formula, symmetry, theory, imaginary part of the dielectric function at 633 nm
NpRh4Zn3, "P4/mmm, no. 123", ML-r²SCAN, 24